ML estimates for materials that may not exist (not simulated directly).

ML-DFT-r2SCAN predicts that FeSnV6 (Pm-3) has an intraband plasma frequency of 2.47 eV.

ML-DFT-r2SCAN predicts that As4Pd4Sr3 (Im-3m) has an intraband plasma frequency of 3.34 eV.

ML-DFT-r2SCAN predicts that Ca4Mn3Au (Pmm2) has an intraband plasma frequency of 2.39 eV.

ML-DFT-r2SCAN gives Al2Rh4YZn (P4/mmm) an intraband plasma frequency of 3.88 eV.

ML-DFT-r2SCAN predicts that Ga5Ni5Ti8V (Pmma) has an intraband plasma frequency of 1.74 eV.

ML-DFT-r2SCAN gives Cu3Mg4Ni30Sc13 (I-43m) an intraband plasma frequency of 2.07 eV.

ML-DFT-r2SCAN gives As2Sc3 (Pnma) an intraband plasma frequency of 1.72 eV.

ML-DFT-r2SCAN predicts that Ag3Ga6Ge (Pnma) has an intraband plasma frequency of 4.94 eV.

ML-DFT-r2SCAN gives Sr6ZnPtAuN2 (P3m1) an intraband plasma frequency of 1.93 eV.

ML-DFT-r2SCAN predicts that As10Ir10Pd3Ru2 (Pmma) has an intraband plasma frequency of 3.29 eV.

ML-DFT-r2SCAN gives Y2Cu4RhSi3 (P-4m2) an intraband plasma frequency of 4.34 eV.

ML-DFT-r2SCAN gives AgAs4AuC16 (C2/m) an intraband plasma frequency of 3.23 eV.